Surrogate-model predictions

## Pm-3m TiIr3(100) on Im-3m Fe(100)
estimated r²SCAN+rVV10 results
work of separation: 4.8 J/m²